Surrogate-model predictions

diamond cubic Si in Fd-3m, interstitial Cr next to interstitial Mn
functional: ML-predicted DFT-HSE06
complex binding energy (positive = bound) for Cr_i• + Mn_i× → (Cr_i-Mn_i)•: 0.94 eV

MgO in Fm-3m, Ga on Mg's site next to interstitial C
functional: estimated DFT-HSE06
complex binding energy (positive = bound) for neutral defects: 2.44 eV